Neural-network predictions for materials that may not exist

compound	symmetry	method	result
CsSrH₂F	#123	ML-r²SCAN	effective hole mass 0.78 m₀
BiSb	#225	ML-r2SCAN+rVV10	modulus of elasticity in shear 31.2 GPa